SrSmBiSi3 (space group Fmmm) was studied in ML-DFT-r2SCAN, where its ħω_p equals 3.59 eV.
Within ML-DFT-r2SCAN, Zr3Co2Zn9 (space group Immm) is found to have a ħω_p of 2.59 eV.
monoclinic Y3Ag4La2 (space group C2/m) was studied in ML-DFT-r2SCAN, where its ħω_p equals 2.66 eV.
Within ML-DFT-r2SCAN, tetragonal TaWC2 (space group I4mm) is found to have a ħω_p of 5.90 eV.
triclinic Ti36Al25Ga2 (space group P1) was studied in ML-DFT-r2SCAN, where its ħω_p equals 1.31 eV.
La2AuSi2 (space group C2/m) was studied in ML-DFT-r2SCAN, where its r2SCAN plasma frequency equals 2.06 eV.
Within ML-DFT-r2SCAN, monoclinic Y6Rh2S (space group P21/c) is found to have a ħω_p of 1.56 eV.
hexagonal Y3Rh8Al19 (space group P63/mmc) was studied in ML-DFT-r2SCAN, where its ħω_p equals 2.36 eV.
Within ML-DFT-r2SCAN, monoclinic Er3Pd7P4 (space group C2/m) is found to have a ħω_p of 2.56 eV.
tetragonal Tc3Al2 (space group P4/mmm) was studied in ML-DFT-r2SCAN, where its ħω_p equals 4.59 eV.
tetragonal AgWNi6 (space group P4/mmm) was studied in ML-DFT-r2SCAN, where its ħω_p equals 2.75 eV.
Zr2RhGe2 (space group C2/m) was studied in ML-DFT-r2SCAN, where its ħω_p equals 2.77 eV.
cubic ScTiRhIn (space group F-43m) was studied in ML-DFT-r2SCAN, where its ħω_p equals 2.76 eV.
Within ML-r2SCAN+rVV10, EuAuP (space group P63/mmc) is found to have a ħω_p of 1.83 eV.
orthorhombic Pt5Mg6 (space group Immm) was studied in ML-DFT-r2SCAN, where its ħω_p equals 5.31 eV.
NbPd6Cu (space group P4/mmm) was studied in ML-DFT-r2SCAN, where its ħω_p equals 3.86 eV.
SrCuZnSn (space group P-3m1) was studied in ML-DFT-r2SCAN, where its ħω_p equals 4.19 eV.
orthorhombic TiCo2Si2 (space group Pbcm) was studied in ML-r2SCAN, from the Fermi surface, where its average plasma frequency equals 2.35 eV.
Within ML-DFT-r2SCAN, orthorhombic Sc10Sr3Sb3 (space group Pmn21) is found to have a ħω_p of 1.18 eV.
Within ML-r2SCAN+U, cubic Sr2FeRhO6 (space group Fm-3m) is found to have a ħω_p of 2.43 eV.
Within ML-DFT-r2SCAN, tetragonal Ca5PdGa2 (space group I4/mcm) is found to have a ħω_p of 2.41 eV.
Within ML-DFT-r2SCAN, monoclinic Cu8V2Si (space group C2/m) is found to have a ħω_p of 2.52 eV.
orthorhombic Dy2Ru3Ga9 (space group Cmcm) was studied in ML-DFT-r2SCAN, where its ħω_p equals 2.66 eV.
cubic Sr6Ge2OCl (space group Fm-3m) was studied in ML-r2SCAN+rVV10, where its ħω_p equals 2.25 eV.